Surrogate-model predictions for materials that may not exist (not simulated directly):

- Co2 Fe1 Rh6 Sc3 Ti6 (space group P4/mmm): ML-r²SCAN elastic modulus c$_{44}$ 70.0 GPa